Surrogate-model predictions

Crystal, Functional, Remark, Work per unit area to separate the interface into two free surfaces [J m⁻²]
film of cubic TiC(100) on monoclinic LuTaO4(11-1), surrogate r2SCAN+rVV10, this method failed a lab check: work of separation, 1.1
film of cubic ZrB12(111) on rhombohedral MgB9N(0001), surrogate r2SCAN+rVV10, this method failed a lab check: work of separation, 5.6
film of rhombohedral B13C2(01-15) on tetragonal PrOI(001), surrogate r2SCAN+rVV10, this method failed a lab check: work of separation, 0.4
film of rhombohedral MgPdF6(0001) on hexagonal BeO(11-20), surrogate r2SCAN+rVV10, -, 0.5
film of fcc Cu(100) on cubic K2Pt(110), surrogate r2SCAN+rVV10, this method failed a lab check: work of separation, 1.5
film of perovskite YScO3(100) on perovskite NdScO3(100), surrogate r2SCAN+rVV10, -, 3.1
P63/mmc NiAs(10-10) on Fd-3m YNi2(110), surrogate r2SCAN+rVV10, -, 3.2
film of anti-ThCr2Si2-type Gd2BiO2(001) on rock-salt CdO(100), surrogate r2SCAN+rVV10, this method failed a lab check: work of separation, 2.5
film of cubic ScB12(110) on tetragonal Nb5Si3(110), surrogate r2SCAN+rVV10, -, 4.5
P42/mnm V8N(110) on Fm-3m PbSe(100), surrogate r2SCAN+rVV10, this method failed a lab check: work of separation, 2.6
Fm-3m Au(100) on C2/m Ti8Se3(001), surrogate r2SCAN+rVV10, -, 3
Pnma PtSi(100) on Pm-3n Nb3Ge(100), surrogate r2SCAN+rVV10, -, 3.8